A fitted model's guesses for real and hypothetical materials (not calculations):

With ML-DFT-HSE06, we obtain for PbSiIrO6 in P-1, no. 2 a predicted band gap of 0.74 eV.